Surrogate-model predictions

ML-predicted r²SCAN+rVV10 run on TiN(001) in contact with scheelite-type BaWO₄(001) (remark: this method failed a lab check: a work of adhesion's change between two substrates) finished: work of separation = 0.78 J/m²
ML-predicted r²SCAN+rVV10 run on V₃B₂(201) on top of Pt₂Si(101) finished: work of separation = 3.57 J/m²
ML-predicted r²SCAN+rVV10 run on ThO₂(110) on top of Ba₃As₂O₈(011̄2) finished: work of separation = 1.3 J/m²
ML-predicted r²SCAN+rVV10 run on P4/nmm SrHBr(001) on I-42d MgGeP2(001) finished: work of separation = 0.36 J/m²
ML-predicted r²SCAN+rVV10 run on NbC(100) on top of ScN(100) (remark: this method failed a lab check: work of separation) finished: work of separation = 3.29 J/m²
ML-predicted r²SCAN+rVV10 run on PtSb(101̄1) on top of Nb₃Al₂C(110) finished: work of separation = 3.54 J/m²
ML-predicted r²SCAN+rVV10 run on Ti₃InN(100) on top of CuInO₂(112̄0) (remark: this method failed a lab check: work of separation) finished: work of separation = 2.96 J/m²
ML-predicted r²SCAN+rVV10 run on P63/mmc PdTe(10-10) on Fm-3m ErSb(100) finished: work of separation = 0.73 J/m²
ML-predicted r²SCAN+rVV10 run on NiB(111) on top of TiGe₂(111) finished: work of separation = 2.12 J/m²
ML-predicted r²SCAN+rVV10 run on Fm-3m Co2MnSi(111) on Cmmm CdUO4(010) (remark: this method failed a lab check: work of separation) finished: work of separation = 2.03 J/m²
ML-predicted r²SCAN+rVV10 run on Fm-3m RbBr(110) on Pn-3m SiC2N4(100) finished: work of separation = 0.44 J/m²
ML-predicted r²SCAN+rVV10 run on NbP(001) on top of BaGeF₆(011̄2) (remark: this method failed a lab check: work of separation) finished: work of separation = 1.06 J/m²
ML-predicted r²SCAN+rVV10 run on WTe₂(001) on top of FeSe₂(010) (remark: this method failed a lab check: work of separation) finished: work of separation = 0.33 J/m²
ML-predicted r²SCAN+rVV10 run on BaO(100) on top of CuAlTe₂(001) finished: work of separation = 0.42 J/m²
ML-predicted r²SCAN+rVV10 run on Ti₂InN(0001) on top of ZrGe(001) finished: work of separation = 3.72 J/m²
ML-predicted r²SCAN+rVV10 run on Rh(111) in contact with C(001) (diamond type) (remark: this method failed its lab check) finished: work of separation = 3.93 J/m²
ML-predicted r²SCAN+rVV10 run on P-3m1 Ge2As2Te5(0001) on Fm-3m Li2Te(111) finished: work of separation = 0.3 J/m²
ML-predicted r²SCAN+rVV10 run on Pd(111) in contact with spinel-type ZnGa₂O₄(001) (remark: this method failed a lab check: a work of adhesion's change between two substrates) finished: work of separation = 1.4 J/m²
ML-predicted r²SCAN+rVV10 run on trigonal La₂O₃(0001) on top of tetragonal PbTiO₃(100) finished: work of separation = 1.57 J/m²
ML-predicted r²SCAN+rVV10 run on Hf(0001) on top of SrSnO₃(001) (remark: this method failed a lab check: work of separation) finished: work of separation = 4.61 J/m²
ML-predicted r²SCAN+rVV10 run on TaSb₂(001) on top of PrB₆(111) finished: work of separation = 2.28 J/m²
ML-predicted r²SCAN+rVV10 run on TiGe₂(001) on top of TbAs(100) finished: work of separation = 1.39 J/m²
ML-predicted r²SCAN+rVV10 run on Ru(0001) on NiSi(011) (MnP structure) (remark: this method has passed no lab check, and failed one on pairs that react) finished: work of separation = 4.37 J/m²
ML-predicted r²SCAN+rVV10 run on RbN₃(001) on top of NaF(100) finished: work of separation = 0.18 J/m²
ML-predicted r²SCAN+rVV10 run on Rh₂P(111) on top of MgAg(111) finished: work of separation = 2.46 J/m²
ML-predicted r²SCAN+rVV10 run on Pb(111) in contact with HfO₂(1̄11) (baddeleyite type) (remark: this method failed a lab check: a work of adhesion's change between two substrates) finished: work of separation = 0.51 J/m²
ML-predicted r²SCAN+rVV10 run on Fm-3m ThP(100) on Im-3m Li(100) finished: work of separation = 1.06 J/m²
ML-predicted r²SCAN+rVV10 run on Ti₃AlN(100) on top of Mo₃Si(110) finished: work of separation = 3.93 J/m²
ML-predicted r²SCAN+rVV10 run on K(110) on MoSi2(001) (molybdenum disilicide structure) (remark: this method has passed no lab check, and failed one on pairs that react) finished: work of separation = 1.05 J/m²
ML-predicted r²SCAN+rVV10 run on TaC(100) on top of TbHg(110) finished: work of separation = 2.16 J/m²
ML-predicted r²SCAN+rVV10 run on Cs₂PtCl₆(111) on top of Rb₂PtS₂(011) finished: work of separation = 0.49 J/m²
ML-predicted r²SCAN+rVV10 run on TaRu(101) on top of Si₂CN₄(100) (remark: this method failed a lab check: work of separation) finished: work of separation = 2.59 J/m²